formula; functional; remark; ΔEc (second layer relative to the first layer) [eV]
GaSb0.875As0.125/Al0.25In0.75P interface grown on InP(110); ML-HSE06 + SOC; this method failed a lab check; -0.16